Surrogate-model predictions for possibly hypothetical materials.

NaLu2Se3 in P63/mmc by ML-r2SCAN => rigidity modulus 31.3 GPa